This document contains no calculations or measurements, only machine-learned estimates of what each named method would give. Some random noise has been added.

The surrogate HSE06 result for the neutral binding energy (referenced to the two isolated neutral defects, positive if pairing is favoured) of the 1NN complex of the Pt interstitial with a single Co atom replacing Ge in quartz-type GeO2 is 4.6 eV.
In this work, the neutral-pair binding energy for a complex of an extra Au atom between lattice sites and Cr on the Si sublattice at nearest-neighbour separation in SiGe, ordered as zinc blende (the real alloy is random) at the surrogate HSE06 level is about 2.94 eV.
The predicted binding energy (neutral pair relative to its separate neutral parts, positive if bound) for one Se atom in place of a host O atom and one Se atom in place of a host O atom in adjacent positions in the α-Al2O3 lattice, using surrogate HSE06, is -0.38 eV.
For a cluster of one Be and two B substituted next to a vacancy in silicon (remark: all defects neutral), the total binding energy expected from surrogate HSE06 is about 2.8 eV.
As for a single BeSe2V defect in Ge (remark: all defects neutral), the cumulative binding energy with surrogate HSE06 comes out at about 5.1 eV.
In the case of amorphous Y0.8Al0.2O1.5 on Si(001) with substitutional Ge on the Si site at the interface (remark: an idealized interface; a learned potential made the glass), the segregation energy (negative when the best interface site is more stable than a site inside the semiconductor) from surrogate r2SCAN is 0.0 eV.
As for a cluster of one Te substituted next to a vacancy in silicon after capturing B at an interstitial site (remark: all defects neutral), the binding energy of the added interstitial with surrogate HSE06 comes out at 6.2 eV.
The minimum segregation energy (interface minus semiconductor interior, at the most favourable site) obtained with surrogate r2SCAN for an extra W atom between lattice sites at the interface that Si(110) forms with Ir (remark: an idealized interface) is -2.60 eV.
In the surrogate r2SCAN description of Bi substituting for Ge at the interface between MoAl5 and Ge(111) (remark: an idealized interface), the segregation energy (negative when the best interface site is more stable than a site inside the semiconductor) is -1.7 eV.
Next is Zn(0001) deposited over N impurities at 1.4e15 cm⁻² on AlF3(01-12) (rhombohedral trifluoride structure) (remark: this method failed a lab check: a work of adhesion's change between two substrates), where surrogate r2SCAN+rVV10 puts the interfacial work of separation (both surfaces relaxed, impurity retained by the one that binds it more strongly) at 0.38 J/m².
